Machine-learning estimates, not calculations

{"compound": "Pt3Sn(111) bonded to α-cristobalite-type SiO2(001)", "method": "surrogate r2SCAN+rVV10", "remark": "this method failed a lab check: a work of adhesion's change between two substrates", "ideal work of separation [J/m2]": 1.58}
{"compound": "Sr(10-10)/VB2(10-12)", "method": "surrogate r2SCAN+rVV10", "ideal work of separation [J/m2]": 2.35}
{"compound": "ScNbO4(010)/Mg2SiO4(010)", "method": "surrogate r2SCAN+rVV10", "ideal work of separation [J/m2]": 1.8}
{"compound": "P63/mmc Cd(0001) on Imma MgB7(001)", "method": "surrogate r2SCAN+rVV10", "remark": "this method failed a lab check: work of separation", "ideal work of separation [J/m2]": 1.56}
{"compound": "ScSe(100)/Y3TaO7(010)", "method": "surrogate r2SCAN+rVV10", "remark": "this method failed a lab check: work of separation", "ideal work of separation [J/m2]": 0.95}
{"compound": "Pnnm Pd2B(101) on R-3c Fe2O3(0001)", "method": "surrogate r2SCAN+rVV10", "remark": "this method failed a lab check: work of separation", "ideal work of separation [J/m2]": 1.41}
{"compound": "MnGa(001)/TbN(100)", "method": "surrogate r2SCAN+rVV10", "remark": "this method failed a lab check: work of separation", "ideal work of separation [J/m2]": 2.45}
{"compound": "ZrTe(10-10)/Li3TaO4(001)", "method": "surrogate r2SCAN+rVV10", "remark": "this method failed a lab check: work of separation", "ideal work of separation [J/m2]": 0.33}
{"compound": "P-6m2 NbN(10-10) on F-43m SiC(100)", "method": "surrogate r2SCAN+rVV10", "remark": "this method failed a lab check: work of separation", "ideal work of separation [J/m2]": 2.48}
{"compound": "TaIr3(110)/Fe4N(110)", "method": "surrogate r2SCAN+rVV10", "ideal work of separation [J/m2]": 6.32}
{"compound": "PtCoO2(11-20)/Pd3Sn(100)", "method": "surrogate r2SCAN+rVV10", "ideal work of separation [J/m2]": 2.42}
{"compound": "NbAu2(10-11)/Ir3Si(001)", "method": "surrogate r2SCAN+rVV10", "ideal work of separation [J/m2]": 4.37}
{"compound": "Pd3Sn(111)/ThRh3(111)", "method": "surrogate r2SCAN+rVV10", "ideal work of separation [J/m2]": 3.68}
{"compound": "Pm-3m TaIr3(100) on P63mc BeO(10-10)", "method": "surrogate r2SCAN+rVV10", "remark": "this method failed a lab check: work of separation", "ideal work of separation [J/m2]": 1.58}
{"compound": "YbHg(110)/Pd(111)", "method": "surrogate r2SCAN+rVV10", "ideal work of separation [J/m2]": 3.5}
{"compound": "Fe(110) bonded to O-terminated PtCoO2(0001)", "method": "surrogate r2SCAN+rVV10", "remark": "this method has passed no lab check, and failed one on pairs that react", "ideal work of separation [J/m2]": 4.05}
{"compound": "CoSi(100)/MnPt(001)", "method": "surrogate r2SCAN+rVV10", "ideal work of separation [J/m2]": 3.58}
{"compound": "Li(110) bonded to HfSi2(101)", "method": "surrogate r2SCAN+rVV10", "remark": "this method has passed no lab check, and failed one on pairs that react", "ideal work of separation [J/m2]": 1.99}
{"compound": "SmRh(110)/Ga(111)", "method": "surrogate r2SCAN+rVV10", "ideal work of separation [J/m2]": 2.45}
{"compound": "SnSe(010) [Cmcm]/AlF3(10-11)", "method": "surrogate r2SCAN+rVV10", "ideal work of separation [J/m2]": 0.21}
{"compound": "YB12(100)/SnO(001)", "method": "surrogate r2SCAN+rVV10", "remark": "this method failed a lab check: work of separation", "ideal work of separation [J/m2]": 1.27}
{"compound": "Ni3P(110)/Rh(110)", "method": "surrogate r2SCAN+rVV10", "ideal work of separation [J/m2]": 3.53}
{"compound": "ScPd3(111)/Dy(0001)", "method": "surrogate r2SCAN+rVV10", "ideal work of separation [J/m2]": 3.27}
{"compound": "Hf3Te2(001)/K2Pt(110)", "method": "surrogate r2SCAN+rVV10", "remark": "this method failed a lab check: work of separation", "ideal work of separation [J/m2]": 0.54}